ML-r2SCAN+rVV10 predicts that melt-quenched amorphous 42.5In2O3–42.5TiO2–15La2O3 (mol%) (remark: a learned potential made the glass) has a Young's modulus of 101 GPa.